Properties predicted by machine learning for real and hypothetical materials

In3B3As2P4 in P-3 by ML-r2SCAN+rVV10 => direction-averaged phonon thermal conductivity of the isotopically pure crystal at 300 K from the Boltzmann transport equation with r2SCAN 16.8 W/mK
CsGaSb4 in Pnma, temperature: 300 by ML-r²SCAN => direction-averaged phonon thermal conductivity of the isotopically pure crystal at 300 K from the Boltzmann transport equation with r2SCAN 1.56 W/mK
MgBe3Te2Se2 in P-1, temperature: 300 by ML-r2SCAN+rVV10 => direction-averaged phonon thermal conductivity of the isotopically pure crystal at 300 K from the Boltzmann transport equation with r2SCAN 19.9 W/mK
trigonal SnZr2O6 in No. 162 by ML-r²SCAN => direction-averaged phonon thermal conductivity of the isotopically pure crystal at 300 K from the Boltzmann transport equation with r2SCAN 11.7 W/mK
monoclinic ordered SrTe0.2S0.8 in No. 12, evaluated at temperature T = 300 K by ML-r²SCAN => lattice thermal conductivity without isotope scattering 4.7 W/mK
orthorhombic AlSr3P3 in No. 62 by ML-r2SCAN+rVV10 => direction-averaged phonon thermal conductivity of the isotopically pure crystal at 300 K from the Boltzmann transport equation with r2SCAN 2.67 W/mK
trigonal SrTl2O2 in No. 164, evaluated at temperature T = 300 K by ML-r²SCAN => lattice thermal conductivity without isotope scattering 2.57 W/mK
triclinic ordered CdSn0.5Ge0.5Sb0.125P1.875 in No. 1 by ML-r²SCAN => direction-averaged phonon thermal conductivity of the isotopically pure crystal at 300 K from the Boltzmann transport equation with r2SCAN 6.9 W/mK
monoclinic Sc3Ba2CsTe2O13 in No. 15 by ML-r²SCAN => direction-averaged phonon thermal conductivity of the isotopically pure crystal at 300 K from the Boltzmann transport equation with r2SCAN 3.3 W/mK
monoclinic MnKPO3F3 in No. 14, evaluated at temperature T = 300 K by ML-r2SCAN+U => lattice thermal conductivity without isotope scattering 0.98 W/mK
AuS in C2/m, at 300 K by ML-r2SCAN+rVV10 => lattice thermal conductivity without isotope scattering 12.5 W/mK
tetragonal BeB2S4 in No. 84 by ML-r2SCAN+rVV10 => direction-averaged phonon thermal conductivity of the isotopically pure crystal at 300 K from the Boltzmann transport equation with r2SCAN 30.7 W/mK
orthorhombic FeNa2Se2 in No. 36 by ML-r2SCAN+rVV10 => direction-averaged phonon thermal conductivity of the isotopically pure crystal at 300 K from the Boltzmann transport equation with r2SCAN 1.43 W/mK
tetragonal Ga3Sm3Li3P7 in No. 122, temperature: 300 by ML-r2SCAN+rVV10 => direction-averaged phonon thermal conductivity of the isotopically pure crystal at 300 K from the Boltzmann transport equation with r2SCAN 2.27 W/mK
orthorhombic GaY3S6 in No. 36 by ML-r2SCAN+rVV10 => direction-averaged phonon thermal conductivity of the isotopically pure crystal at 300 K from the Boltzmann transport equation with r2SCAN 3.7 W/mK
MnSc2SnO6 in R3, at 300 K by ML-r2SCAN+U => lattice thermal conductivity without isotope scattering 9.3 W/mK
monoclinic In7PrSe20 in No. 8, evaluated at temperature T = 300 K by ML-r2SCAN+rVV10 => lattice thermal conductivity without isotope scattering 0.92 W/mK
K2SnBr2H4 in P4/nmm, temperature: 300 by ML-r²SCAN => direction-averaged phonon thermal conductivity of the isotopically pure crystal at 300 K from the Boltzmann transport equation with r2SCAN 0.78 W/mK
tetragonal ordered Mg3As1.5P0.5 in No. 137, evaluated at temperature T = 300 K by ML-r2SCAN+rVV10 => lattice thermal conductivity without isotope scattering 3.8 W/mK
monoclinic AgYSr2S4 in No. 9 by ML-r2SCAN+rVV10 => direction-averaged phonon thermal conductivity of the isotopically pure crystal at 300 K from the Boltzmann transport equation with r2SCAN 1.31 W/mK
triclinic Al16HgBa7O32 in No. 1, evaluated at temperature T = 300 K by ML-r²SCAN => lattice thermal conductivity without isotope scattering 1.65 W/mK
cubic sodium magnesium hydride, temperature: 300 by ML-r²SCAN => direction-averaged phonon thermal conductivity of the isotopically pure crystal at 300 K from the Boltzmann transport equation with r2SCAN 9.8 W/mK
orthorhombic LiB3O5 (LBO) in No. 33, evaluated at temperature T = 300 K by ML-r²SCAN => lattice thermal conductivity without isotope scattering 5.2 W/mK
rhombohedral Ga3In8AuCs8 in No. 167, temperature: 300 by ML-r²SCAN => direction-averaged phonon thermal conductivity of the isotopically pure crystal at 300 K from the Boltzmann transport equation with r2SCAN 0.240 W/mK